This document contains no calculations or measurements, only machine-learned estimates of what each named method would give. Some random noise has been added.

The ML-predicted HSE06 prediction for the binding energy of the complex (neutral defects, energy released on pairing) of the Cl_O-F_O complex in sinoite (disilicon dinitride oxide) is 0.5 eV.
The entry for N on the Ge sublattice at the interface that germanium(001) forms with dinickel silicide (Co2Si type) (remark: an idealized interface) records the ML-predicted r2SCAN minimum segregation energy (interface minus semiconductor interior, at the most favourable site) as about -1.21 eV.
System: a Si–Sb defect pair (Si(As)–Sb(Ga)) in zinc-blende GaAs (F-43m); functional: ML-predicted HSE06; pairing energy for neutral pair from neutral constituents (isolated defects minus complex): 1.72 eV.
Evaluating the overall binding energy for a dopant-vacancy complex of composition C2V in diamond-cubic Ge (Fd-3m) (remark: all defects neutral) with ML-predicted HSE06 gives 0.21 eV.
